A fitted model's guesses for known or invented materials

Task: estimate the ML-r²SCAN+rVV10 result for the hexagonal Ti5Si3(10-10)/D03 LaMg3(111) interface (remark: this method failed a lab check).
Answer: interfacial work of separation 2.61 J m⁻²

Task: estimate the ML-r²SCAN+rVV10 result for the cubic SiGe(110)/defect chalcopyrite ZnAl2Se4(100) interface (remark: this method failed a lab check).
Answer: interfacial work of separation 0.91 J m⁻²

Task: estimate the ML-r²SCAN+rVV10 result for Pm-3m Ni3Si(100) on I4/mmm WSi2(001) (remark: this method failed a lab check).
Answer: interfacial work of separation 5.37 J m⁻²

Task: estimate the ML-r²SCAN+rVV10 result for the hexagonal Pt2Ge(10-10)/tetragonal Ga2Te5(101) interface, lattice match 2 (remark: this method failed a lab check).
Answer: interfacial work of separation 1.54 J m⁻²

Task: estimate the ML-r²SCAN+rVV10 result for C2/m CoGe(100) on P-3m1 Ho2O2Se(01-11) (remark: this method failed a lab check).
Answer: interfacial work of separation 1.18 J m⁻²

Task: estimate the ML-r²SCAN+rVV10 result for the tetragonal CaHI(001)/cubic SrSe(100) interface (remark: this method failed a lab check).
Answer: interfacial work of separation 0.27 J m⁻²

Task: estimate the ML-r²SCAN+rVV10 result for Pm-3m NbIr3(100) on Ia-3d Gd3Ga5O12(110) (remark: this method failed a lab check).
Answer: interfacial work of separation 2.74 J m⁻²

Q: What does ML-r²SCAN+rVV10 give for the cubic LaAlO3(110)/Ruddlesden-Popper Ba2ZrS4(001) interface (remark: this method failed a lab check)?
A: The interfacial work of separation is 0.80 J m⁻².

Task: estimate the ML-r²SCAN+rVV10 result for the cubic CuI(110)/hexagonal CdS(10-10) interface (remark: this method failed a lab check).
Answer: interfacial work of separation 0.40 J m⁻²

Q: What does ML-r²SCAN+rVV10 give for the orthorhombic PtGe(001)/tetragonal AlInP2(112) [zincblende (110)] interface (remark: this method failed a lab check)?
A: The interfacial work of separation is 1.33 J m⁻².

Q: What does ML-r²SCAN+rVV10 give for the hexagonal Ta4AlC3(0001)/rhombohedral CaPdF6(12-32) interface (remark: this method failed a lab check)?
A: The interfacial work of separation is 6.12 J m⁻².

Q: What does ML-r²SCAN+rVV10 give for the rhombohedral CuAlO2(01-12)/pyrite-type CuS2(100) interface (remark: this method failed a lab check)?
A: The interfacial work of separation is 0.69 J m⁻².

Task: estimate the ML-r²SCAN+rVV10 result for the hexagonal MnSb(10-10)/AlGaP2(100) (P-4m2) [zincblende (110)] interface (remark: this method failed a lab check).
Answer: interfacial work of separation 1.10 J m⁻²

Task: estimate the ML-r²SCAN+rVV10 result for the rhombohedral Sr2NBr(0001)/cubic BaSnO3(100) interface (remark: this method failed a lab check).
Answer: interfacial work of separation 0.34 J m⁻²

Q: What does ML-r²SCAN+rVV10 give for Fd-3m LaRu2(100) on Im-3m Li(110) (remark: this method failed a lab check)?
A: The interfacial work of separation is 2.00 J m⁻².

Task: estimate the ML-r²SCAN+rVV10 result for R32 Ni3Se2(11-20) on Pnma SrIn2O4(100) (remark: this method failed a lab check).
Answer: interfacial work of separation 1.58 J m⁻²

Task: estimate the ML-r²SCAN+rVV10 result for the orthorhombic Ba2ZnAs2(110)/orthorhombic MgSiN2(100) interface (remark: this method failed a lab check).
Answer: interfacial work of separation 0.94 J m⁻²

Task: estimate the ML-r²SCAN+rVV10 result for the rhombohedral Zr3O(0001)/tetragonal Y2Ge2O7(001) interface, lattice match 2 (remark: this method failed a lab check).
Answer: interfacial work of separation 3.33 J m⁻²

Q: What does ML-r²SCAN+rVV10 give for the orthorhombic NdRhO3(100)/rhombohedral ZnSnO3(11-20) interface (remark: this method failed a lab check)?
A: The interfacial work of separation is 3.21 J m⁻².

Task: estimate the ML-r²SCAN+rVV10 result for the cubic Ag3PO4(110)/rhombohedral SmSI(0001) interface (remark: this method failed a lab check).
Answer: interfacial work of separation 0.39 J m⁻²

Q: What does ML-r²SCAN+rVV10 give for the cubic SrO(100)/tetragonal TiH2(112) interface (remark: this method failed a lab check)?
A: The interfacial work of separation is 1.25 J m⁻².

Task: estimate the ML-r²SCAN+rVV10 result for the trigonal BiPO4(10-10)/cubic BaSnO3(110) interface, lattice match 3 (remark: this method failed a lab check).
Answer: interfacial work of separation 1.32 J m⁻²

Q: What does ML-r²SCAN+rVV10 give for the cubic CoSi(110)/fcc Al(111) interface (remark: this method failed a lab check)?
A: The interfacial work of separation is 2.60 J m⁻².

Task: estimate the ML-r²SCAN+rVV10 result for the tetragonal Ti4O5(101)/cubic BaO(100) interface (remark: this method failed a lab check).
Answer: interfacial work of separation 1.99 J m⁻²